The numbers that follow are not calculations or measurements: all are machine-learned estimates of what the specified method would give. Some random noise has been added.

The minimum segregation energy (interface minus semiconductor interior, at the most favourable site) for substitutional Zn on the Ge site in the interfacial region of NiAs2/Ge(001) (remark: an idealized interface), according to ML-estimated r2SCAN, is -0.8 eV.
We consider a single Ba atom replacing Ge and one N atom in place of a host Ge atom side by side in germanium, for which the ML-estimated HSE06 defect binding energy (pair and separate parts all uncharged, positive means bound) is 2.73 eV.
The ML-estimated r2SCAN data give the interface segregation energy (referenced to the dopant inside the semiconductor, negative if the best interface site attracts it) for an interface between PdTe and Si(111) containing interstitial S (remark: an idealized interface) as -2.54 eV.
The predicted dopant segregation energy (best interface site relative to the semiconductor interior, negative if the interface is preferred) for interstitial Co at the interface of ScPd3 on Ge(111) (remark: an idealized interface), using ML-estimated r2SCAN, is -1.8 eV.
For one P atom in place of a host Cu atom directly beside substitutional Mo on the Cu site in cuprite Cu2O, ML-estimated HSE06 gives the neutral-pair binding energy (positive when the pair is more stable than its separate neutral parts) as 2.7 eV.
The ML-estimated HSE06 value of the binding energy (energy released when two neutral defects form a neutral pair) for the F_O substitutional defect immediately neighbouring a vacancy on the Cu sublattice in Cu2O is about 2.23 eV.
With the ML-estimated r2SCAN functional, the interface segregation energy for the amorphous Sn0.6Zn0.4O1.6/Si(001) heterointerface hosting the Te_Si substitutional defect (remark: an idealized interface; a learned potential made the glass) works out to about -2.34 eV.
Method: ML-estimated HSE06; property: binding energy; structure: an interstitial vanadium atom as a nearest neighbour of Sb substituting for Si in silicon (remark: all defects neutral); value: 0.7 eV.
The predicted relaxed work of separation for Pt(001) deposited over Ti at a coverage of 0.82 ML on delafossite-type PtCoO2(11-20) (remark: not checked against measurements), using ML-estimated r2SCAN, is 4.0 J/m².
We consider Nb-ended NbB2(0001) (aluminium diboride structure) coated with Be(0001), with Zr impurities at 1.2e15 cm⁻² at the boundary (remark: not checked against measurements), for which the ML-estimated r2SCAN work of separation (relaxed, with the impurity staying on whichever surface gives the lower energy) is 3.1 J/m².
Within the ML-estimated r2SCAN approximation, the best-site segregation energy for a single W interstitial at the interface that Si(110) forms with V3Ge (relaxed from COD 1538974) (remark: an idealized interface) takes the value -3.6 eV.
Method: ML-estimated r2SCAN+rVV10; property: relaxed separation work (lower of the values for leaving the impurity on the film or on the substrate); structure: RuSi(110) (caesium chloride structure) covered first with 4.2 atoms/nm² of S and then with Pb(001) (remark: this method has passed no lab check, and failed one on pairs that react); value: about 0.8 J/m².
Next is a pair of adjacent defects in ZnO comprising a single S atom replacing O and one Pd atom in an interstitial position, where ML-estimated HSE06 puts the pair binding energy (neutral charge states, negative if unbound) at about 0.5 eV.
If ML-estimated HSE06 is used for a complex of one Sc atom in place of a host Al atom and the Sc_i defect at nearest-neighbour separation in α-Al2O3, the resulting pairing energy (isolated neutral defects minus neutral pair, positive if bound) is about 0.78 eV.
Next is the first-neighbour pair formed by substitutional Co on the Ga site and one Al atom in place of a host Ga atom in Ga2O3, where ML-estimated HSE06 puts the neutral-state binding energy at 0.8 eV.
In this work, the pair binding strength (energy by which the neutral pair lies below its separate neutral constituents) for HfSiO4 with a single Nb atom replacing Si sitting right next to the Nb interstitial at the ML-estimated HSE06 level is 1.4 eV.
For a single Bi4V defect in germanium after capturing the Ta interstitial (remark: all defects neutral), ML-estimated HSE06 gives the incremental interstitial binding energy as 0.8 eV.
